Surrogate-model predictions

monoclinic HfO2 (P21/c), F on O's site next to interstitial Co by ML-predicted HSE06 -> binding energy of the complex formed via F_O(+1) + Co_i(+3) → F_O–Co_i(+4) -0.67 eV
bixbyite Y2O3, S on O's site next to interstitial F by estimated HSE06 -> binding energy (positive if they attract) (S_O(0) + F_i(-1) → S_O–F_i(-1)) 0.41 eV
HfZrO4 (Pc), Cd substituting for Hf next to P replacing a Hf atom, an ordered alloy by ML-HSE06 -> binding energy when E_F lies at the host's own trapped hole's level 0.69 eV
rutile GeO2, B on Ge's site next to interstitial N by estimated HSE06 -> complex binding energy with E_F at the conduction band's bottom 0.22 eV
crystalline InGaZnO4, with Ga and Zn ordered in rows, complex of Ta substituting for In and Be on the Ga sublattice at nearest-neighbour separation by ML-HSE06 -> binding energy (positive if they attract) (Fermi level at the conduction band's bottom) 0.71 eV
α-Al2O3 (R-3c), interstitial O atom with one Lu atom in place of a host Al atom as its nearest neighbour by ML-estimated HSE06 -> pair binding energy for a Fermi level at the valence band's top 0.37 eV
diamond, Ga on C's site next to interstitial K by ML-HSE06 -> equilibrium binding energy at the conduction band's bottom 1.26 eV
zinc-blende GaAs (F-43m), nearest-neighbour pair of the C_As substitutional defect and Li substituting for Ga by ML-HSE06 -> binding energy of the 0 complex 0.26 eV
silicon, Ag_Si substitution next to a Cu atom at an interstitial site by ML-HSE06 -> binding energy (positive if they attract) (Ag_Si(-1) + Cu_i(+1) → Ag_Si–Cu_i(0)) 0.99 eV
bulk 2H-MoS2, Zn occupying one Mo site and one H atom in an interstitial position on neighbouring sites by ML-HSE06 -> complex binding energy with E_F at the valence band's top 0.8 eV
rutile SnO2 (P42/mnm), interstitial Cl atom paired with a vacancy on the O sublattice at nearest-neighbour distance by ML-estimated HSE06 -> binding energy associated with v_O(0) + Cl_i(+1) → v_O–Cl_i(+1) 1.16 eV
4H-SiC, Nb_C-N_i complex by estimated HSE06 -> neutral binding energy 2.04 eV
wurtzite BeO, Be_i interstitial beside barium in place of one beryllium atom by estimated HSE06 -> fixed-charge binding energy (q = 0) 1.4 eV
β-Ga2O3, 1NN complex of an interstitial Cl atom with one Mn atom in an interstitial position by ML-HSE06 -> reaction energy gain for Cl_i(+1) + Mn_i(+3) → Cl_i–Mn_i(+4) -0.74 eV
CuAu-I ordered InGaAs2, nearest-neighbor pair of Zn replacing an In atom and La at a Ga site, an ordered alloy by ML-HSE06 -> binding energy when E_F lies at the valence band's top 0.24 eV
rock-salt MgO, one Mn atom in an interstitial position with Al at a site normally held by Mg as its nearest neighbour by ML-estimated HSE06 -> binding energy of the complex formed via Al_Mg(+1) + Mn_i(0) → Al_Mg–Mn_i(+1) 0.3 eV
zinc-blende BAs, 1NN complex of Si on the B sublattice with substitutional N on the As site by ML-estimated HSE06 -> binding energy (positive if they attract) (between neutral defects) 1.54 eV
wurtzite GaN (P63mc), Te on N's site next to interstitial N by estimated HSE06 -> reaction energy gain for Te_N(+1) + N_i(+1) → Te_N–N_i(+2) -1.15 eV
wurtzite AlN, nearest-neighbor pair of a Se_N substitution and Ca at an Al site by ML-estimated HSE06 -> binding energy associated with Ca_Al(-1) + Se_N(+1) → Ca_Al–Se_N(0) 0.59 eV
zinc-blende AlAs, nearest-neighbor pair of a Co atom at an interstitial site and substitutional Sc on the Al sublattice by ML-predicted HSE06 -> E_B (neutral) 0.22 eV
zinc-blende InP, substitutional Mg on the In site adjacent to Li on the In sublattice by surrogate HSE06 -> binding energy (positive if they attract) (Fermi level at the conduction band's bottom) -0.6 eV
bixbyite In2O3, nearest-neighbour pair of C substituting for In and a single Ge atom replacing In by ML-HSE06 -> binding energy (positive if they attract) (C_In(+1) + Ge_In(+1) → C_In–Ge_In(+2)) 0.35 eV
wurtzite ZnO (P63mc), Cd on Zn's site next to interstitial Fe by ML-estimated HSE06 -> binding energy for all-neutral constituents 0.14 eV
sinoite (Si2N2O), nearest-neighbour configuration of a single Si interstitial and substitutional Cl on the N site by ML-HSE06 -> complex binding energy, Cl_N(+2) + Si_i(+2) → Cl_N–Si_i(+4) -2.92 eV
β-Si3N4, substitutional C on the N site immediately neighbouring a single Li atom replacing Si by estimated HSE06 -> binding energy (positive if they attract) (C_N(+1) + Li_Si(+1) → C_N–Li_Si(+2)) 3.74 eV
germanium, In on the Ge site next to Mg on the Ge site by ML-HSE06 -> binding energy (positive if they attract) (In_Ge(-1) + Mg_Ge(-2) + 2 h⁺ → In_Ge–Mg_Ge(-1)) 0.09 eV
m-ZrO2, substitutional Si on the Zr sublattice beside C replacing a Zr atom by ML-predicted HSE06 -> association energy for C_Zr(-2) + Si_Zr(-2) → C_Zr–Si_Zr(-4) 0.98 eV
2H-WS2 (P63/mmc), vacancy of W next to interstitial Ni by surrogate HSE06 -> complex binding energy with E_F at the valence band's top 1.37 eV
α-quartz SiO2 (P3221), Fe substituting for Si next to interstitial H by ML-HSE06 -> binding energy (positive if they attract) (Fe_Si(0) + H_i(+1) → Fe_Si–H_i(+1)) 0.4 eV
hexagonal La2O3, Na at a La site next to an extra, interstitial Fe atom by ML-HSE06 -> binding energy of the -2 complex 0.42 eV